orthorhombic FeRhO6S (Fddd, no. 70) was studied in ML-r²SCAN+U, where its predicted energy band gap equals 0.67 eV.

Within ML-r2SCAN, MoNbYO5 (P-1) is found to have a predicted energy band gap of 0.42 eV.

Within ML-r2SCAN, tetragonal Ir2Ag4SrO8 (P-4m2, no. 115) is found to have a predicted energy band gap of 0.00 eV.

Ca5SnBr4 (I4/m) was studied in ML-r2SCAN, where its predicted energy band gap equals 0.00 eV.

Within ML-PBEsol, monoclinic Hf5Ga2In2O16 (C2/m, no. 12) is found to have a predicted energy band gap of 2.69 eV.

orthorhombic Ir2Ni (Immm, no. 71) was studied in ML-r2SCAN, where its predicted energy band gap equals 0.00 eV.

Within ML-r2SCAN, rhombohedral CuLaTe2 (R-3m, no. 166) is found to have a predicted energy band gap of 1.10 eV.

orthorhombic Zn3CuSr3 (Imm2, no. 44) was studied in ML-r2SCAN, where its predicted energy band gap equals 0.00 eV.